Estimated by a model fitted to DFT

With ML-estimated r2SCAN+rVV10, we obtain for the Fd$\bar{3}$m LaRu$_{2}$(100)/Im$\bar{3}$m Li(100) interface a work of interfacial separation of 1.9 J/m2.

Calculations on the Fm$\bar{3}$m Al(110)/P4/mmm CuAu(110) interface with ML-estimated r2SCAN+rVV10 yield a work of interfacial separation of 2.6 J/m2.

With ML-estimated r2SCAN+rVV10, we obtain for the P$\bar{6}$2m TaN(10$\bar{1}$0)/C2/m Ni$_{3}$Sn$_{4}$(100) interface a work of interfacial separation of 3.7 J/m2.

Calculations on the I$\bar{4}$2d CuGaSe$_{2}$(110)/R3m RbIO$_{3}$(11$\bar{2}$0) interface with ML-estimated r2SCAN+rVV10 yield a work of interfacial separation of 0.5 J/m2.

Calculations on the P3$_{1}$21 IrGe$_{4}$(0001)/Pnma BaCO$_{3}$(001) interface with ML-estimated r2SCAN+rVV10 (remark: this method failed a lab check: work of separation) yield a work of interfacial separation of 0.4 J/m2.

With ML-estimated r2SCAN+rVV10, we obtain for the I4/mmm In(101)/P6$_{3}$/mmc NiAs(10$\bar{1}$0) interface a work of interfacial separation of 1.4 J/m2.

With ML-estimated r2SCAN+rVV10, we obtain for the I4/mmm TaNi$_{2}$(001)/Fm$\bar{3}$m Cu(111) interface a work of interfacial separation of 3.8 J/m2.

Calculations on P6322 Ni3N(0001) on Fm-3m Ca(111) with ML-estimated r2SCAN+rVV10 yield a work of interfacial separation of 3.2 J/m2.

With ML-estimated r2SCAN+rVV10, we obtain for Im-3m W(110) on Pm-3m KTaO3(110) (remark: this method failed a lab check: work of separation) a work of interfacial separation of 1.8 J/m2.

With ML-estimated r2SCAN+rVV10, we obtain for F-43m BeTe(110) on Ibam SiS2(010) a work of interfacial separation of 0.2 J/m2.

With ML-estimated r2SCAN+rVV10, we obtain for the Fd$\bar{3}$m ScNi$_{2}$(100)/Fm$\bar{3}$m NdSb(100) interface a work of interfacial separation of 2.1 J/m2.

With ML-estimated r2SCAN+rVV10, we obtain for the I4/mcm Ta$_{2}$Si(101)/P6/mmm NbB$_{2}$(0001) interface a work of interfacial separation of 4.7 J/m2.

With ML-estimated r2SCAN+rVV10, we obtain for the Pnma IrGe(011)/P6$_{3}$/mmc Nb$_{2}$AlC(0001) interface a work of interfacial separation of 4.4 J/m2.

With ML-estimated r2SCAN+rVV10, we obtain for the P3$_{1}$12 V$_{6}$C$_{5}$(0001)/Pm$\bar{3}$m TiRu(110) interface a work of interfacial separation of 5.3 J/m2.

With ML-estimated r2SCAN+rVV10, we obtain for Cmcm ScGe2(010) on I4/mmm Bi2O2Se(103) (remark: this method failed a lab check: work of separation) a work of interfacial separation of 1.8 J/m2.

With ML-estimated r2SCAN+rVV10, we obtain for I4/mcm W2B(001) on P-3m1 Co2AlSi2(01-11) a work of interfacial separation of 4.9 J/m2.

With ML-estimated r2SCAN+rVV10, we obtain for the P$\bar{6}$m2 MoP(10$\bar{1}$0)/F$\bar{4}$3m CdTe(111)A interface (remark: this method failed a lab check: work of separation) a work of interfacial separation of 0.7 J/m2.

Calculations on the I4/mmm Y$_{2}$BiO$_{2}$(001)/Pm$\bar{3}$m LaZn(111) interface with ML-estimated r2SCAN+rVV10 yield a work of interfacial separation of 2.1 J/m2.

With ML-estimated r2SCAN+rVV10, we obtain for Rh(001) on CaMoO4(112) (scheelite structure) (remark: this method failed a lab check: a work of adhesion's change between two substrates) a work of separation (WoS) of 1.1 J/m2.

With ML-estimated r2SCAN+rVV10, we obtain for the P$\bar{4}$m2 Si$_{3}$Ge(110) [diamond structure (100)]/I4$_{1}$/a SrMoO$_{4}$(001) interface a work of interfacial separation of 1.4 J/m2.

Calculations on Pnma Ru2Si(010) on Fm-3m Al(111) with ML-estimated r2SCAN+rVV10 yield a work of interfacial separation of 3.9 J/m2.

With ML-estimated r2SCAN+rVV10, we obtain for the Pm$\bar{3}$m LaZn(100)/P6$_{3}$mc MgTe(10$\bar{1}$0) interface (remark: this method failed a lab check: work of separation) a work of interfacial separation of 1 J/m2.

Calculations on the P6$_{3}$/mmc Ru(10$\bar{1}$1)/Cmcm Al$_{2}$TiO$_{5}$(010) interface with ML-estimated r2SCAN+rVV10 (remark: this method failed a lab check: work of separation) yield a work of interfacial separation of 1.4 J/m2.

Calculations on a film of Al$_{3}$Sc(111) on ScB$_{2}$(10$\bar{1}$1) with ML-estimated r2SCAN+rVV10 (remark: this method has passed no lab check, and failed one on pairs that react) yield a work of separation (WoS) of 2.5 J/m2.